Estimated by a model fitted to DFT

Q: What does ML-r2SCAN+rVV10 give for a rhombohedral Bi(01-15)/orthorhombic Pd3Te2(110) junction?
A: The work of separation is 1.39 J/m².

Task: estimate the ML-r2SCAN+rVV10 result for an orthorhombic IrGe(011)/tetragonal Hf5Te4(110) junction.
Answer: work of separation 1.76 J/m²

Q: What does ML-r2SCAN+rVV10 give for a cubic Mo3Ga(110)/orthorhombic Sr3GeO(100) junction (remark: this method failed a lab check: work of separation)?
A: The work of separation is 2.28 J/m².

Q: What does ML-r2SCAN+rVV10 give for a tetragonal Ti5Si4(001)/tetragonal Na2HgO2(001) junction (remark: this method failed a lab check: work of separation)?
A: The work of separation is 1.96 J/m².

Q: What does ML-r2SCAN+rVV10 give for RuO2(101) with a Sb(0001) overlayer (remark: this method has passed no lab check, and failed one on pairs that react)?
A: The work of separation is 0.77 J/m².

Task: estimate the ML-r2SCAN+rVV10 result for I4/mmm Rb2CaH4(001) on F-43m GaSb(110).
Answer: work of separation 0.27 J/m²

Task: estimate the ML-r2SCAN+rVV10 result for a cubic LaRh2(100)/cubic ScS(100) junction.
Answer: work of separation 1.95 J/m²

Q: What does ML-r2SCAN+rVV10 give for a cubic Cu(110)/orthorhombic Si2N2O(110) junction (remark: this method failed a lab check: work of separation)?
A: The work of separation is 1.7 J/m².

Task: estimate the ML-r2SCAN+rVV10 result for a cubic Au(110)/cubic Cu(110) junction.
Answer: work of separation 2.82 J/m²

Task: estimate the ML-r2SCAN+rVV10 result for a trigonal PtTe2(0001)/hexagonal CuI(10-10) junction (remark: this method failed a lab check: work of separation).
Answer: work of separation 0.46 J/m²

Task: estimate the ML-r2SCAN+rVV10 result for a cubic PrHg(110)/rhombohedral RbTbSe2(0001) junction (remark: this method failed a lab check: work of separation).
Answer: work of separation 0.38 J/m²

Q: What does ML-r2SCAN+rVV10 give for a cubic SmRh(100)/tetragonal TiAl3(101) junction?
A: The work of separation is 4.53 J/m².

Q: What does ML-r2SCAN+rVV10 give for a tetragonal Ta5Ge3(110)/hexagonal V2GaC(0001) junction?
A: The work of separation is 5.24 J/m².

Task: estimate the ML-r2SCAN+rVV10 result for a tetragonal Hf2Si(101)/tetragonal Cu2ZnGeSe4(101) junction (remark: this method failed a lab check: work of separation).
Answer: work of separation 2.72 J/m²

Q: What does ML-r2SCAN+rVV10 give for a cubic Ag3PO4(110)/tetragonal PbTiO3(210) junction?
A: The work of separation is 1.13 J/m².

Q: What does ML-r2SCAN+rVV10 give for an orthorhombic IrSi(101)/cubic TiRe(110) junction?
A: The work of separation is 5.02 J/m².

Task: estimate the ML-r2SCAN+rVV10 result for a cubic NbO(110)/cubic CdS(110) junction (remark: this method failed a lab check: work of separation).
Answer: work of separation 1.31 J/m²

Task: estimate the ML-r2SCAN+rVV10 result for a trigonal PtTe2(0001)/trigonal Sm2O2S(0001) junction (remark: this method failed a lab check: work of separation).
Answer: work of separation 0.55 J/m²

Task: estimate the ML-r2SCAN+rVV10 result for an orthorhombic Co2Si(100)/orthorhombic Nb2B3(010) junction.
Answer: work of separation 5.75 J/m²

Task: estimate the ML-r2SCAN+rVV10 result for a cubic MgCu2(111)/tetragonal Zr2Si(101) junction.
Answer: work of separation 3.22 J/m²

Task: estimate the ML-r2SCAN+rVV10 result for an orthorhombic Ga(111)/orthorhombic CoGe2(110) junction.
Answer: work of separation 2.52 J/m²

Q: What does ML-r2SCAN+rVV10 give for C2/m ZnV2O6(201) on P21/c Ba2TiO4(001)?
A: The work of separation is 0.78 J/m².

Task: estimate the ML-r2SCAN+rVV10 result for a cubic Ca(100)/cubic HfPdSn(100) junction (remark: this method failed a lab check: work of separation).
Answer: work of separation 1.91 J/m²

Task: estimate the ML-r2SCAN+rVV10 result for a rhombohedral Ba2BiSbO6(11-20)/tetragonal LaOCl(001) junction.
Answer: work of separation 0.38 J/m²